TaNbO5 (P63/m) by ML-r²SCAN+U (remark: without LO-TO splitting) => highest-frequency Γ mode without LO–TO splitting 1013 cm-1
Sr2Li2CaGe2O9 (P21) by ML-r2SCAN (remark: without LO-TO splitting) => highest-frequency Γ mode without LO–TO splitting 864 cm-1
Sr2TiRuO6 (P21/c, #14) by ML-PBEsol+U (remark: without LO-TO splitting) => highest-frequency Γ mode without LO–TO splitting 790 cm-1
CFeP4O12 (C2/c, #15) by ML-r²SCAN+U (remark: without LO-TO splitting) => highest-frequency Γ mode without LO–TO splitting 1453 cm-1
FClO4·H2O (C2/c) by ML-r2SCAN (remark: without LO-TO splitting) => highest-frequency Γ mode without LO–TO splitting 3315 cm-1
KAg3Cl4 (I-42m, #121) by ML-r²SCAN+rVV10 (remark: without LO-TO splitting) => highest-frequency Γ mode without LO–TO splitting 226 cm-1
CaLaLiTe3 (P21/m, #11) by ML-r²SCAN+rVV10 (remark: without LO-TO splitting) => highest-frequency Γ mode without LO–TO splitting 305 cm-1
TlPd2O4 (I41/a) by ML-r2SCAN (remark: without LO-TO splitting) => highest-frequency Γ mode without LO–TO splitting 614 cm-1
K3La2O7Br (P-1, #2) by ML-r2SCAN (remark: without LO-TO splitting) => highest-frequency Γ mode without LO–TO splitting 1034 cm-1
SrAlGeH (P3m1, #156) by ML-r2SCAN (remark: without LO-TO splitting) => highest-frequency Γ mode without LO–TO splitting 1331 cm-1
Cr2Ti3SiO11 (P-1, #2) by ML-r²SCAN+U (remark: without LO-TO splitting) => highest-frequency Γ mode without LO–TO splitting 897 cm-1
TaCrO4 (I4122, #98) by ML-r²SCAN+U (remark: without LO-TO splitting) => highest-frequency Γ mode without LO–TO splitting 866 cm-1
P3NdS6 (P21/m) by ML-r²SCAN+rVV10 (remark: without LO-TO splitting) => highest-frequency Γ mode without LO–TO splitting 527 cm-1
Li2FeLaO4 (I-4m2, #119) by ML-r²SCAN+U (remark: without LO-TO splitting) => highest-frequency Γ mode without LO–TO splitting 630 cm-1
BiFeO3 (Ama2) by ML-B3LYP (remark: without LO-TO splitting) => highest-frequency Γ mode without LO–TO splitting 676 cm-1
Gd3AlCu10O11 (P-1, #2) by ML-r²SCANh (remark: without LO-TO splitting) => highest-frequency Γ mode without LO–TO splitting 761 cm-1
Ca5AuIn4 (P4/mmm, #123) by ML-r2SCAN (remark: without LO-TO splitting) => highest-frequency Γ mode without LO–TO splitting 192 cm-1
TmZrTaO6 (P2/m) by ML-PBE0 (remark: without LO-TO splitting) => highest-frequency Γ mode without LO–TO splitting 828 cm-1
AgAlGeS4 (I-4, #82) by ML-r²SCAN+rVV10 (remark: without LO-TO splitting) => highest-frequency Γ mode without LO–TO splitting 452 cm-1
La12TiO20 (I23, #197) by ML-r2SCAN (remark: without LO-TO splitting) => highest-frequency Γ mode without LO–TO splitting 664 cm-1
CuTi2O5 (Cmcm) by ML-HSE06 (remark: without LO-TO splitting) => highest-frequency Γ mode without LO–TO splitting 836 cm-1
K2CdCl6 (Fm-3m, #225) by ML-r²SCAN+U (remark: without LO-TO splitting) => highest-frequency Γ mode without LO–TO splitting 302 cm-1
Li3MoO4 (P212121, #19) by ML-r²SCAN+U (remark: without LO-TO splitting) => highest-frequency Γ mode without LO–TO splitting 802 cm-1
Fe2B24C (P-4n2) by ML-r2SCAN (remark: without LO-TO splitting) => highest-frequency Γ mode without LO–TO splitting 1210 cm-1
Ca2AcCuS4 (Cmcm) by ML-HSEsol (remark: without LO-TO splitting) => highest-frequency Γ mode without LO–TO splitting 334 cm-1
GeBSe2 (Pna21, #33) by ML-HSE06 (remark: without LO-TO splitting) => highest-frequency Γ mode without LO–TO splitting 737 cm-1
TbY2In5Te8Se4 (P21/m) by ML-HSE06 (remark: without LO-TO splitting) => highest-frequency Γ mode without LO–TO splitting 233 cm-1
ferric arsenate (FeAsO4) (P6422, #181) by ML-r²SCAN+U (remark: without LO-TO splitting) => highest-frequency Γ mode without LO–TO splitting 980 cm-1
BaZnCoSi (Pmn21, #31) by ML-r2SCAN (remark: without LO-TO splitting) => highest-frequency Γ mode without LO–TO splitting 367 cm-1
CaCuSF (P4/nmm, #129) by ML-r²SCAN+rVV10 (remark: without LO-TO splitting) => highest-frequency Γ mode without LO–TO splitting 374 cm-1
Hg2Zn2TeSe3 (C2, #5) by ML-r²SCAN+rVV10 (remark: without LO-TO splitting) => highest-frequency Γ mode without LO–TO splitting 208 cm-1
H26C24N9ClO10 (P-1, #2) by ML-r²SCAN+rVV10 (remark: without LO-TO splitting) => highest-frequency Γ mode without LO–TO splitting 3553 cm-1